Er0.08Zr0.92 / ML-estimated polycrystalline shear modulus / 30.0 GPa

AsPdY is characterized by an ML-estimated shear modulus μ of 49.4 gigapascals.